Surrogate-model predictions

{"compound": "Ir (111)/BaF2 (110) (fluorite structure) interface", "method": "ML-r²SCAN+rVV10", "remark": "this method failed a lab check: a work of adhesion's change between two substrates", "ideal work of separation (W_sep) [J/m^2]": 0.5}
{"compound": "tetragonal RuO2 (100)/hexagonal MoP (10-11) stack", "method": "ML-r²SCAN+rVV10", "separation work [J/m^2]": 2.9}
{"compound": "tetragonal Zr2Si (211)/cubic TbHg (110) stack", "method": "ML-r²SCAN+rVV10", "separation work [J/m^2]": 2.5}
{"compound": "hexagonal Ru (0001)/orthorhombic YAlO3 (110) stack", "method": "ML-r²SCAN+rVV10", "remark": "this method failed a lab check: work of separation", "separation work [J/m^2]": 1.2}
{"compound": "cubic GaP (110)/orthorhombic La2TiO5 (100) stack", "method": "ML-r²SCAN+rVV10", "separation work [J/m^2]": 1.7}
{"compound": "cubic Ni3Si (110)/tetragonal Ni2B (211) stack", "method": "ML-r²SCAN+rVV10", "separation work [J/m^2]": 4.4}
{"compound": "rhombohedral Y2C (10-14)/cubic NbRh3 (110) stack", "method": "ML-r²SCAN+rVV10", "separation work [J/m^2]": 4}
{"compound": "hexagonal Lu (10-11)/orthorhombic CrB (111) stack", "method": "ML-r²SCAN+rVV10", "separation work [J/m^2]": 3.8}
{"compound": "hexagonal Nb5N6 (0001)/orthorhombic Ag3Sn (100) stack", "method": "ML-r²SCAN+rVV10", "separation work [J/m^2]": 2}
{"compound": "orthorhombic ZrGe (010)/cubic LaNi2 (110) stack", "method": "ML-r²SCAN+rVV10", "separation work [J/m^2]": 2.9}
{"compound": "P-421m BaS3(001) on Ia-3 AgSbF6(100)", "method": "ML-r²SCAN+rVV10", "separation work [J/m^2]": 0.4}
{"compound": "Cmcm Y3Ge4(001) on Pnma LaAsTe(001)", "method": "ML-r²SCAN+rVV10", "remark": "this method failed a lab check: work of separation", "separation work [J/m^2]": 1.1}
{"compound": "rhombohedral PtTe (0001)/cubic Cu (110) stack", "method": "ML-r²SCAN+rVV10", "separation work [J/m^2]": 1.6}
{"compound": "cubic YPt2 (110)/cubic ZrW2 (110) stack", "method": "ML-r²SCAN+rVV10", "separation work [J/m^2]": 5.1}
{"compound": "tetragonal BaTiO3 (100)/tetragonal Ga2AsP (100) [zincblende (110)] stack", "method": "ML-r²SCAN+rVV10", "separation work [J/m^2]": 0.7}
{"compound": "P41212 Ti5Si4(100) on R-3m NaLuS2(0001)", "method": "ML-r²SCAN+rVV10", "remark": "this method failed a lab check: work of separation", "separation work [J/m^2]": 0.7}
{"compound": "cubic Au (100)/cubic GaAs (100) stack", "method": "ML-r²SCAN+rVV10", "remark": "this method failed a lab check: work of separation", "separation work [J/m^2]": 1.6}
{"compound": "tetragonal TlInSe2 (100)/cubic ZnSe (111)A stack", "method": "ML-r²SCAN+rVV10", "separation work [J/m^2]": 0.3}
{"compound": "hexagonal Hf (10-11)/hexagonal Ti5Si3 (10-11) stack", "method": "ML-r²SCAN+rVV10", "separation work [J/m^2]": 3.8}
{"compound": "Fm-3m Au(110) on Pnnm InS(100)", "method": "ML-r²SCAN+rVV10", "remark": "this method failed a lab check: work of separation", "separation work [J/m^2]": 0.7}
{"compound": "cubic ZrC (100)/cubic ZnTe (100) stack", "method": "ML-r²SCAN+rVV10", "remark": "this method failed a lab check: work of separation", "separation work [J/m^2]": 0.9}
{"compound": "CuZn (110)/ZnF2 (100) (rutile structure) interface", "method": "ML-r²SCAN+rVV10", "remark": "this method has passed no lab check, and failed one on pairs that react", "ideal work of separation (W_sep) [J/m^2]": 0.4}
{"compound": "Fe (110)/LaGaO3 (100) (orthorhombic perovskite structure) interface", "method": "ML-r²SCAN+rVV10", "remark": "this method failed a lab check: a work of adhesion's change between two substrates", "ideal work of separation (W_sep) [J/m^2]": 1.8}
{"compound": "K(110) on Si2N2O(110) (sinoite structure)", "method": "ML-r²SCAN+rVV10", "remark": "this method failed its lab check", "ideal work of separation (W_sep) [J/m^2]": 1.2}
{"compound": "Hf(0001) on B-ended HfB2(0001) (aluminium diboride structure)", "method": "ML-r²SCAN+rVV10", "remark": "this method has passed no lab check, and failed one on pairs that react", "ideal work of separation (W_sep) [J/m^2]": 7.7}
{"compound": "P-3m1 Pr2O3(01-11) on Fd-3m Si(111)", "method": "ML-r²SCAN+rVV10", "separation work [J/m^2]": 1.9}
{"compound": "cubic TbN (100)/tetragonal SnO2 (100) stack", "method": "ML-r²SCAN+rVV10", "separation work [J/m^2]": 1.4}
{"compound": "P21/c MoO2(010) on P-3m1 Ta2C(01-11)", "method": "ML-r²SCAN+rVV10", "separation work [J/m^2]": 2.6}
{"compound": "Pnma LaAsTe(001) on P63/mmc AgCoO2(0001)", "method": "ML-r²SCAN+rVV10", "separation work [J/m^2]": 1.9}
{"compound": "trigonal Sc2C (10-10)/orthorhombic Ta3N5 (110) stack", "method": "ML-r²SCAN+rVV10", "remark": "this method failed a lab check: work of separation", "separation work [J/m^2]": 4}
{"compound": "orthorhombic TiGe2 (111)/TaN (11-20) (P-6m2) stack", "method": "ML-r²SCAN+rVV10", "separation work [J/m^2]": 2.7}
{"compound": "cubic FeNi3 (110)/orthorhombic ZrSi2 (021) stack", "method": "ML-r²SCAN+rVV10", "separation work [J/m^2]": 4.1}